Neural-network predictions for materials that may not exist (not simulated directly):

We ran ML-r²SCAN+rVV10 on HfW₂(100) (Fd-3m)/BeS(110) (F-43m) (remark: this method failed a lab check) and found that its interfacial work of separation is 2.16 J m⁻².
We ran ML-r²SCAN+rVV10 on Hf₅Ge₃(10-10) (P6₃/mcm)/NaInSe₂(10-14) (R-3m) (remark: this method failed a lab check) and found that its interfacial work of separation is 2.15 J m⁻².
When Fm-3m ThO2(110) on I4/mmm Ba2ZrO4(001) is calculated with ML-r²SCAN+rVV10 (remark: this method failed a lab check), the interfacial work of separation is 1.34 J m⁻².
When I4/mcm W5Si3(100) on P63mc CdSe(10-10) is calculated with ML-r²SCAN+rVV10 (remark: this method failed a lab check), the interfacial work of separation is 1.45 J m⁻².
We ran ML-r²SCAN+rVV10 on Im-3m V(110) on I4/mmm SnF4(001) (remark: this method failed a lab check) and found that its interfacial work of separation is 2.97 J m⁻².
We ran ML-r²SCAN+rVV10 on K₃As(10-10) (P6₃/mmc)/TiSi(001) (Pnma) (remark: this method failed a lab check) and found that its interfacial work of separation is 0.89 J m⁻².
We ran ML-r²SCAN+rVV10 on Fm-3m TaC(100) on P-6m2 LiPd(0001), fit 3 (remark: this method failed a lab check) and found that its interfacial work of separation is 2.50 J m⁻².
When ScAs(100) (Fm-3m)/B₆P(0001) (R-3m) is calculated with ML-r²SCAN+rVV10 (remark: this method failed a lab check), the interfacial work of separation is 2.11 J m⁻².
When SiS₂(010) (Ibam)/FeSi(110) (P2₁3) is calculated with ML-r²SCAN+rVV10 (remark: this method failed a lab check), the interfacial work of separation is 0.56 J m⁻².
When Fm-3m ZrN(100) on Pnma Nb2C(011) is calculated with ML-r²SCAN+rVV10 (remark: this method failed a lab check), the interfacial work of separation is 2.82 J m⁻².
When PrH₂(111) (Fm-3m)/KCuO₂(010) (Cmcm) is calculated with ML-r²SCAN+rVV10 (remark: this method failed a lab check), the interfacial work of separation is 0.83 J m⁻².
When Fe(100) (Im-3m)/P₂O₅(001) (P2₁/m) is calculated with ML-r²SCAN+rVV10 (remark: this method failed a lab check), the interfacial work of separation is 0.45 J m⁻².
We ran ML-r²SCAN+rVV10 on Al(110) (Fm-3m)/CdTe(100) (F-43m) (remark: this method failed a lab check) and found that its interfacial work of separation is 0.74 J m⁻².
When P-3m1 TiSe2(0001) on R-3m CuAlO2(01-12) is calculated with ML-r²SCAN+rVV10 (remark: this method failed a lab check), the interfacial work of separation is 0.47 J m⁻².
We ran ML-r²SCAN+rVV10 on Mo₂C(101) (Pbcn)/GeO₂(10-11) (P3₁21) (remark: this method failed a lab check) and found that its interfacial work of separation is 2.81 J m⁻².
When P63mc CdS(10-10) on I-4 ZnIn2Se4(001), fit 2 is calculated with ML-r²SCAN+rVV10 (remark: this method failed a lab check), the interfacial work of separation is 0.72 J m⁻².
When YP(100) (Fm-3m)/Bi₂O₂S(110) (Pnnm) is calculated with ML-r²SCAN+rVV10 (remark: this method failed a lab check), the interfacial work of separation is 0.69 J m⁻².
When Fm-3m Ar(111) on Pna21 ZnCl2(010) is calculated with ML-r²SCAN+rVV10 (remark: this method failed a lab check), the interfacial work of separation is 0.12 J m⁻².
We ran ML-r²SCAN+rVV10 on RuO₂(100) (P4₂/mnm)/Si₂N₂O(100) (Cmc2₁), fit 3 (remark: this method failed a lab check) and found that its interfacial work of separation is 3.21 J m⁻².
We ran ML-r²SCAN+rVV10 on C2/c LiTa3O8(010) on Cmcm Ta3N5(001) (remark: this method failed a lab check) and found that its interfacial work of separation is 1.82 J m⁻².
We ran ML-r²SCAN+rVV10 on K₂MgH₄(001) (I4/mmm)/MgO(100) (Fm-3m) (remark: this method failed a lab check) and found that its interfacial work of separation is 0.39 J m⁻².
We ran ML-r²SCAN+rVV10 on Zr₂Se(100) (Pnnm)/SiGe(110) (F-43m) (remark: this method failed a lab check) and found that its interfacial work of separation is 2.27 J m⁻².
We ran ML-r²SCAN+rVV10 on Cr₃Si(111) (Pm-3n)/PdCoO₂(01-12) (R-3m) (remark: this method failed a lab check) and found that its interfacial work of separation is 3.38 J m⁻².
We ran ML-r²SCAN+rVV10 on P-4m2 Si3Ge(110) [diamond structure (100)] on P21/c Ca3WO6(001) (remark: this method failed a lab check) and found that its interfacial work of separation is 1.74 J m⁻².